Learned estimates of DFT results for possibly hypothetical materials (not simulated directly)

We ran ML-r2SCAN+rVV10 on a-Ge-In-Te (27 at.% In and 26 at.% Te, balance Ge) (remark: a learned potential made the glass) and found that its formation energy relative to the pure elements is 0.0 eV per atom.
When a-Te-Sb-S (33 at.% Sb and 10 at.% S, balance Te) is calculated with ML-r2SCAN+rVV10 (remark: a learned potential made the glass), the formation energy relative to the pure elements is 0.0 eV per atom.
We ran ML-r2SCAN+rVV10 on amorphous lanthanum niobium aluminum oxide (Nb/(La+Nb+Al) = 0.32, Al/(La+Nb+Al) = 0.1) (remark: a learned potential made the glass) and found that its formation energy relative to the pure elements is -3.5 eV per atom.
We ran ML-r2SCAN+rVV10 on amorphous Sn48Si32As20 oxide (remark: a learned potential made the glass) and found that its formation energy relative to the pure elements is -2.0 eV per atom.
When a-Sb-Ag (41 at.% Ag, balance Sb) is calculated with ML-r2SCAN+rVV10 (remark: a learned potential made the glass), the formation energy relative to the pure elements is 0.2 eV per atom.
We ran ML-DFT-r2SCAN on Mo-W-Ca amorphous alloy (20 at.% W and 16 at.% Ca, balance Mo) (remark: a learned potential made the glass) and found that its formation energy relative to the pure elements is 0.5 eV per atom.
When a-S-As-Sb (27 at.% As and 17 at.% Sb, balance S) is calculated with ML-r2SCAN+rVV10 (remark: a learned potential made the glass), the formation energy relative to the pure elements is -0.1 eV per atom.
We ran ML-r2SCAN+rVV10 on a-Se-Sb-In-Te (30 at.% Sb, 16 at.% In and 12 at.% Te, balance Se) (remark: a learned potential made the glass) and found that its formation energy relative to the pure elements is -0.2 eV per atom.
We ran ML-DFT-r2SCAN on a-N-B-Nb (11 at.% B and 8 at.% Nb, balance N) (remark: a learned potential made the glass) and found that its formation energy relative to the pure elements is -0.5 eV per atom.
When amorphous hafnium lanthanum aluminum oxide (La/(Hf+La+Al) = 0.36, Al/(Hf+La+Al) = 0.25) is calculated with ML-r2SCAN+rVV10 (remark: a learned potential made the glass), the formation energy relative to the pure elements is -3.6 eV per atom.
When amorphous silicon aluminum boron titanium oxide (Al/(Si+Al+B+Ti) = 0.3, B/(Si+Al+B+Ti) = 0.12, Ti/(Si+Al+B+Ti) = 0.1) is calculated with ML-r2SCAN+rVV10 (remark: a learned potential made the glass), the formation energy relative to the pure elements is -3.0 eV per atom.
When a-Ag-S-P-Si (29 at.% S, 19 at.% P and 11 at.% Si, balance Ag) is calculated with ML-r2SCAN+rVV10 (remark: a learned potential made the glass), the formation energy relative to the pure elements is -0.1 eV per atom.
We ran ML-r2SCAN+rVV10 on amorphous tantalum sodium oxide (Ta<sub>0.85</sub>Na<sub>0.15</sub>O<sub>2.2</sub>) (remark: a learned potential made the glass) and found that its formation energy relative to the pure elements is -3.0 eV per atom.
We ran ML-r2SCAN+rVV10 on amorphous Si40Al24O20Ti16 oxide (remark: a learned potential made the glass) and found that its formation energy relative to the pure elements is -3.0 eV per atom.
We ran ML-DFT-r2SCAN on a-Fe-Si-B (23 at.% Si and 17 at.% B, balance Fe) (remark: a learned potential made the glass) and found that its formation energy relative to the pure elements is -0.1 eV per atom.
We ran ML-r2SCAN+rVV10 on a-Se-Sn (24 at.% Sn, balance Se) (remark: a learned potential made the glass) and found that its formation energy relative to the pure elements is -0.2 eV per atom.
When amorphous Ge34Ga42Se24 is calculated with ML-r2SCAN+rVV10 (remark: a learned potential made the glass), the formation energy relative to the pure elements is -0.1 eV per atom.
When a-Te-Si-Ge-O (cation ratio Te:Si:Ge = 60:24:16) is calculated with ML-r2SCAN+rVV10 (remark: a learned potential made the glass), the formation energy relative to the pure elements is -1.6 eV per atom.
When amorphous hafnium zirconium aluminum oxide (Zr/(Hf+Zr+Al) = 0.26, Al/(Hf+Zr+Al) = 0.24) is calculated with ML-r2SCAN+rVV10 (remark: a learned potential made the glass), the formation energy relative to the pure elements is -3.6 eV per atom.
We ran ML-r2SCAN+rVV10 on a-HfSiAlON (21.8 at.% Hf, 8.7 at.% Si, 4.2 at.% Al, 61.4 at.% O and 3.9 at.% N) (remark: a learned potential made the glass) and found that its formation energy relative to the pure elements is -3.3 eV per atom.
When amorphous hafnium aluminum titanium tantalum oxide (Al/(Hf+Al+Ti+Ta) = 0.3, Ti/(Hf+Al+Ti+Ta) = 0.23, Ta/(Hf+Al+Ti+Ta) = 0.06) is calculated with ML-r2SCAN+rVV10 (remark: a learned potential made the glass), the formation energy relative to the pure elements is -3.4 eV per atom.
We ran ML-r2SCAN+rVV10 on amorphous zirconium scandium oxide (Zr<sub>0.77</sub>Sc<sub>0.23</sub>O<sub>1.885</sub>) (remark: a learned potential made the glass) and found that its formation energy relative to the pure elements is -3.7 eV per atom.
When a-Zr-Si-N-H (11 at.% Si, 6 at.% N and 5 at.% H, balance Zr, 2.925 g/cm3) is calculated with ML-r2SCAN+rVV10 (remark: a learned potential made the glass), the formation energy relative to the pure elements is -0.2 eV per atom.
When amorphous aluminum tellurium oxide (Al<sub>0.82</sub>Te<sub>0.18</sub>O<sub>1.59</sub>) is calculated with ML-r2SCAN+rVV10 (remark: a learned potential made the glass), the formation energy relative to the pure elements is -2.8 eV per atom.